Properties predicted by machine learning

According to ML-r2SCAN with HSE06 band edges, AuSn on AlGaSb2(001) (remark: this method failed a lab check) has an n-type barrier height of 0.5 eV.
At the ML-r2SCAN with HSE06 band edges level, a Mo₃S₄/ZnTe(110) Schottky junction (remark: this method failed a lab check) shows an n-type barrier height of 1.4 eV.
According to ML-r2SCAN with HSE06 band edges, a Ta₅Si₃/O-terminated diamond(100) Schottky junction (remark: this method failed a lab check) has an n-type barrier height of 3.3 eV.
At the ML-r2SCAN with HSE06 band edges level, ErAu on Ga2AsP(001) (remark: this method failed a lab check; 4f levels left out) shows an n-type barrier height of 0.7 eV.
At the ML-r2SCAN with HSE06 band edges level, a Pt₃Pb/diamond(100) Schottky junction (remark: this method failed a lab check) shows an n-type barrier height of 4.3 eV.
According to ML-r2SCAN with HSE06 band edges, RhSb on diamond(001) (remark: this method failed a lab check) has an n-type barrier height of 4.5 eV.
At the ML-r2SCAN with HSE06 band edges level, TiNi on 6H-SiC(0001) (remark: this method failed a lab check) shows an n-type barrier height of 0.8 eV.
At the ML-r2SCAN with HSE06 band edges level, a MgAg/GaAs(110) Schottky junction (remark: this method failed a lab check) shows an n-type barrier height of 0.7 eV.
At the ML-r2SCAN with HSE06 band edges level, Ti3Pt on β-Ga2O3(001) (remark: this method failed a lab check) shows an n-type barrier height of -0.1 eV.
At the ML-r2SCAN with HSE06 band edges level, a C₄₉-TiSi₂/AlN(0001̄) Schottky junction (remark: this method failed a lab check) shows an n-type barrier height of 2.3 eV.
According to ML-r2SCAN with HSE06 band edges, a NbCrN/Si(111) Schottky junction (remark: this method failed a lab check) has an n-type barrier height of 0.4 eV.
At the ML-r2SCAN with HSE06 band edges level, a Hf₂Au/6H-SiC(0001) Schottky junction (remark: this method failed a lab check) shows an n-type barrier height of 1.0 eV.
At the ML-r2SCAN with HSE06 band edges level, a PtSn₄/ZnTe(001) Schottky junction (remark: this method failed a lab check) shows an n-type barrier height of 1.2 eV.
According to ML-r2SCAN with HSE06 band edges, PdSn on InGaAs2(110) (remark: this method failed a lab check) has an n-type barrier height of 0.0 eV.
According to ML-r2SCAN with HSE06 band edges, a Sn/4H-SiC(0001) Schottky junction (remark: this method failed a lab check) has an n-type barrier height of 1.2 eV.
According to ML-r2SCAN with HSE06 band edges, LuB2 on diamond(111) (remark: this method failed a lab check) has an n-type barrier height of 4.3 eV.